Crystal, Space group, Case, Method, Remark, Result
amorphous As7S93, -, -, ML-r2SCAN+rVV10, a learned potential made the glass, formation energy 0.04 eV/atom
GeSi2O6, C2/c, Fe on Ge's site, ML-HSE06, further charges may be stable, transition level above valence band (+1/0) 0.74 eV
Ge2 La1 (100), Cmmm, -, ML-RPBE, -, adsorption energy of O by RPBE -1.32 eV
As4 Ir2 Si1 Sn1, P-6m2, -, ML-r2SCAN, -, shear modulus 61 GPa
Ag1 In2 Li1 Te4, I-4, -, ML-r2SCAN+rVV10, -, mean lattice thermal conductivity with one isotope of each element at 300 K by the Boltzmann equation in r2SCAN 2.32 W/(m K)
tetragonal Mg2TiO4, -, at 300 K, ML-r2SCAN+U, -, isotopically pure lattice thermal conductivity 12.9 W/(m K)
Li5Mn6O16, R32, -, ML-r2SCAN, -, energy of formation -1.95 eV per atom
Sb, R-3m, dilute Cr dopant, ML-r2SCAN+rVV10, -, heat of solution from its element 1.01 eV
amorphous Be0.9Ti0.1O1.1 on GaN, -, -, ML-r2SCAN with hybrid band edges, a learned potential made the glass; this method failed a lab check, electron barrier 2.03 eV
As3 Be2 Ca2, C2/m, As vacancy defect, ML-DD-RSH-CAM, further charges may be stable, transition level above valence band (+1/0) 0.71 eV
Ca2 La1 O6 Ta1, R3, -, ML-r2SCAN, -, electronic permittivity 3.97
Co73Zr17Ni7Al3 glass (at.%), -, -, ML-r2SCAN, a learned potential made the glass; the modulus is about 15% above a fully relaxed glass's, Young's modulus 136 GPa
I6 Rb1 Tl5, C2/m, -, ML-r2SCAN+rVV10, -, hole mass 0.67 m_e
RuO2/6H-SiC(000-1) Schottky contact, -, -, ML-r2SCAN with HSE06 band edges, this method failed a lab check, electron barrier 1.77 eV
Li1 O1 Os1 Sn1 Ti5 (010), Pmn2_1, -, ML-PBEsol, -, surface energy 1.70 J/m²
Al0.8125In0.1875As/In0.875Ga0.125As0.6875P0.3125 heterojunction on Ge(001), -, -, ML-HSE06 + SOC, this method failed a lab check, electron barrier from the first layer into the second -0.64 eV
TaPt3/c-BN(110) Schottky contact, -, -, ML-r2SCAN with HSE06 band edges, this method failed a lab check, electron barrier 3.07 eV
FrYSc2Te4, R-3m, (0001) surface, ML-r2SCAN, -, work function 1.78 eV
TiSi/amorphous ZrO2 interface, -, -, ML-r2SCAN, a learned potential made the glass, unrelaxed work of separation 2.46 J/m²
FeHf2O2(PO4)2, P21/c, "Fe and Hf on each other's sites, charge: 0", ML-r2SCAN+U, -, energy to exchange two nearby atoms 1.81 eV
maricite-type AgMgVO4, -, H substituting for O, ML-DD-RSH-CAM, further charges may be stable, transition level above valence band (+1/0) 2.34 eV
B2 Cs1 O6 Ta1, Pmn2_1, native B interstitial, ML-HSE06, further charges may be stable, transition level above valence band (+1/0) 4.31 eV
AlAuO2, R-3m, -, ML-r2SCAN+U, -, electronic permittivity 7.16
Mo2 N1, P-31m, -, ML-r2SCAN, -, bulk modulus 324 GPa
SnSeS, R3m, at 300 K, ML-r2SCAN+rVV10, -, isotopically pure lattice thermal conductivity 8.4 W/(m K)
MgScTa4Ru4Au, Pm, -, ML-r2SCAN, -, bulk modulus 200 GPa
In6WO12, R-3, "(10-14) surface, from the bulk band edges", ML-HSE06, -, ionization potential 7.93 eV
Ti6Ni5Ga, P-1, (111) surface, ML-r2SCAN, -, surface energy 2.02 J/m²
In0.1875Ga0.8125As/In0.25Al0.75As0.25P0.75 on GaAs(001), -, -, ML-HSE06 + SOC, this method failed a lab check, electron barrier from the first layer into the second 0.21 eV
S4 Sn1 Tl2 Zn1 (110), I-42m, -, ML-r2SCAN+rVV10, -, ionization potential 4.84 eV
H20PdC26I4N8 (30-2), C2, -, ML-r2SCAN+rVV10, -, surface energy 0.13 J/m²
"SiO2/HfO2 (amorphous, dipole layer: Po oxide, cation dose: 10.9×10¹⁴/cm²)", -, -, ML-r2SCAN, a learned potential made the glass; this method failed a lab check; the HfO2 is largely crystalline, threshold shift -0.844 V